amorphous Si51Al40La9 oxynitride with 9% N by ML-DFT-r2SCAN (remark: a learned potential made the glass) -> formation energy E<sub>f</sub> -2.9 eV/atom
amorphous Si–As–S (15 at.% Si, 79 at.% As and 6 at.% S) by ML-r²SCAN+D3 (remark: a learned potential made the glass) -> formation energy E<sub>f</sub> 0.0 eV/atom
amorphous Ga–Ge–Si–Te (21 at.% Ga, 12 at.% Ge, 16 at.% Si and 51 at.% Te) by ML-r²SCAN+D3 (remark: a learned potential made the glass) -> formation energy E<sub>f</sub> -0.1 eV/atom
amorphous TeYAlO<sub>x</sub> (Te:Y:Al = 46:33:21) by ML-DFT-r2SCAN (remark: a learned potential made the glass) -> formation energy E<sub>f</sub> -2.5 eV/atom